Estimated by a model fitted to DFT

tin(110) on top of zirconium ditelluride (0001) | ML-estimated r2SCAN+rVV10 | work of separation: 0.41 J/m²
Fm-3m TiC(100) on P42/mnm NiF2(100) | ML-estimated r2SCAN+rVV10 (remark: this method failed a lab check: work of separation) | work of separation: 1.52 J/m²
chromium tetraboride (001) on top of lutetium(0001) | ML-estimated r2SCAN+rVV10 | work of separation: 4.1 J/m²
iron rhodium (100) on top of fcc cobalt(100) | ML-estimated r2SCAN+rVV10 | work of separation: 5.27 J/m²